Estimates, from a fitted model

# ML-estimated thermal conductivity [W/(m K)]; ML-estimated formation enthalpy per atom [eV/atom]; ML-estimated atomic volume [Å³]; ML-estimated bulk modulus [GPa]
Sc0.2Yb1.8Ge2O7 (C2/m) is 3.94, -2.86, 12.66, 150
AlAs2Rb3 is 0.89, -0.64, 35.1, 19
CsTbZnS3 is 1.18, -1.79, 26.9, 32
HfSeS is 6.0, -1.63, 23.6, 37
Co1.07CuSn0.93S4 is 2.08, -0.53, 18.14, 80
Ru3Rh11 is 110, 0.01, 13.64, 270
Na7O is 85, -0.46, 31.3, 11
Sr5As4 is 1.23, -1.25, 29.6, 45